1. amorphous Ge27S11Se46Te16: ML-r2SCAN+rVV10 (remark: a learned potential made the glass) E 15.5 GPa
2. Im-3m Fe(111) on Fm-3m SrS(100): ML-r2SCAN+rVV10 with HSE06 band edges (remark: this method failed a lab check) electron barrier height 0.58 eV
3. SrPdO3 in P6/mmm, (10-13) surface: ML-r2SCAN specific surface energy 1.18 J/m2
4. Sr4OBr6 in P6_3mc, hexagonal, Sr vacancy migration, ion charge: 2, path: the easiest: ML-HSE06 on a learned potential's paths migration energy barrier 1.10 eV